ML-r²SCAN+rVV10 predicts that Li2ZrS3 (space group P2_1/m) (remark: without LO-TO splitting) has a maximum zone-center phonon frequency (no LO-TO splitting) of 385 cm-1.